F-43m BP(111)B on Pm-3m SrTiO3(110) by ML-r2SCAN+rVV10 with HSE06 band edges → valence offset (film less substrate) 2.69 eV
Ca2Zn2OF6 [Fd-3m], (110) surface by ML-r2SCAN+rVV10 → surface energy 0.92 J/m2
orthorhombic Fe1 Si1 Y1 [Pnma] by ML-PBEsol → phonon-limited resistivity at 300 K 136 μΩ cm
trigonal Bi2 K3 La1 O6 [P-3m1] by ML-r2SCAN → electronic permittivity 3.45
Sc4SnC2Sb [P-6m2] by ML-r2SCAN → shear modulus 66 GPa
1L-PtS₂/CuZn(110) by ML-r2SCAN+rVV10 with HSE06 band edges (remark: this method failed a lab check) → electron barrier 1.01 eV
ErZn₁₂ contact to GaP(110) by ML-r2SCAN with HSE06 band edges (remark: this method failed a lab check; 4f levels left out) → electron barrier 1.15 eV
tetragonal As3 Na1 Ru3 Sr1 [P4/nmm] by ML-r2SCAN+rVV10 → shear modulus 38.3 GPa
InGaAs (43.75% In)/In₀.₃₁₂₅Al₀.₅₆₂₅Ga₀.₁₂₅As₀.₃₁₂₅P₀.₆₈₇₅ heterojunction (substrate: GaP₀.₆₈₇₅Sb₀.₃₁₂₅(001)) by ML-HSE06 + spin-orbit coupling (remark: this method failed a lab check) → electron barrier from the first layer into the second 0.50 eV
monoclinic Hf3 O15 Ti3 W1 [P2₁/m] by ML-r2SCAN+rVV10 → estimated band gap 2.85 eV
monoclinic Au2 O16 S4 Sr1 [C2/m], at T = 300 K by ML-r2SCAN → isotopically pure lattice thermal conductivity 1.80 W/(m K)
triclinic Au13 Si2 [P-1], (-112) face by ML-r2SCAN → work function 5.07 eV
Nb3In on ZnO(10-10) by ML-r2SCAN → interface energy 0.18 J/m²
Ra2CaPtO6 [Fm-3m] by ML-r2SCAN, from the Fermi surface → mean plasma frequency 1.36 eV
Be contact to CdSe(10-10) by ML-r2SCAN → interface energy 1.43 J/m²
triclinic Ni3 O5 Zr1 [P-1] by ML-r2SCAN+U → mean electron mass 4.5 m_e
orthorhombic Fe3 I43 Rb1 Tb21 [Cmcm], (131) face by ML-r2SCAN+rVV10 (remark: 4f levels left out) → ionization energy 4.09 eV
cubic Nb1 O3 Sn1 [Fd-3m], (331) face by ML-r2SCAN+rVV10 → surface energy 0.54 J/m2
Ag₂BaS₂(10-11) [P-3m1]/MoC(11-20) [P-6m2] by ML-r2SCAN+rVV10 (remark: this method failed a lab check) → work of separation 1.71 J/m²
Cu28Be3Ge5 [Cm], (100) surface by ML-r2SCAN → adsorption energy of H by r2SCAN -0.31 eV
amorphous (TiO₂)₀.₆₆₇(WO₃)₀.₂₇₅(Ta₂O₅)₀.₀₅₈ by ML-r2SCAN+rVV10 (remark: a learned potential made the glass) → formation energy -2.93 eV/atom
GaPSb (75% Sb)/AlAsP (62.5% P) heterojunction (substrate: GaP₀.₇₅Sb₀.₂₅(001)) by ML-HSE06 + spin-orbit coupling (remark: this method failed a lab check) → hole barrier from the first layer into the second 1.70 eV
amorphous Ag₅Sb₁₆Te₂₂Se₅₇ (at.%) by ML-r2SCAN with HSE06's shift (remark: a learned potential made the glass; this method failed a lab check) → estimated Tauc gap 0.79 eV
cubic Ba6 In2 O18 Pd3 Sc1 [Fm-3m] by ML-r2SCAN → energy of formation -2.11 eV/atom